Estimated by a model fitted to DFT

ML-estimated HSE06 run on monoclinic HfO2, Cu_i-N_i complex finished: neutral binding energy = 3.28 eV
ML-predicted HSE06 run on alpha-Al2O3, single O interstitial next to Cd occupying one Al site finished: complex binding energy, Cd_Al(+1) + O_i(+1) → Cd_Al–O_i(+2) = 0.37 eV
ML-HSE06 run on 3C-SiC, substitutional Sc on the Si site directly beside a single Al atom replacing C finished: binding energy (positive if they attract) (Al_C(+2) + Sc_Si(+1) → Al_C–Sc_Si(+3)) = 1.76 eV
ML-HSE06 run on Hf0.5Zr0.5O2 in hafnia's polar orthorhombic form, with Hf and Zr in alternate (001) planes, Ge_Zr-Sc_Zr pair finished: binding energy (positive if they attract) (Ge_Zr(+1) + Sc_Zr(0) → Ge_Zr–Sc_Zr(+1)) = 0.26 eV